A fitted model's guesses for materials that may not exist (not first-principles results)

formula, space group, method, DOS at EF [per eV per atom]
tetragonal AlGaSn24As6, No. 123, ML-r2SCAN, 0.33